Neural-network predictions for materials that may not exist:

compound, space group, system, theory, remark, result
ScGa6, P4/nbm, -, ML-GGA-PBEsol, -, intrinsic resistivity at 300 K 26.1 uOhm cm
AlGaSe2, R-3m, -, ML-HSE06, -, estimated bandgap 0.77 eV
a-Fe44Zr43Ta13 (at.%), -, -, ML-r²SCAN, a learned potential made the glass, mass density 8.37 g/cc
SrCa2Zn2, Cmmm, -, ML-r²SCAN, -, Drude plasma energy ħΩ_p 4.35 eV
TiCoB4, Pbam, -, ML-r²SCAN, -, Drude plasma energy ħΩ_p 2.72 eV
Pt8Se, I4/mmm, -, ML-r²SCAN, -, modulus of rigidity 41.0 GPa
YEr2Co9Si4Sb2, Cm, (001) surface, ML-r²SCAN, -, specific surface energy 1.13 J m⁻²
Hf3FeNi12, P4/mmm, -, ML-r²SCAN, -, bulk modulus K 200 GPa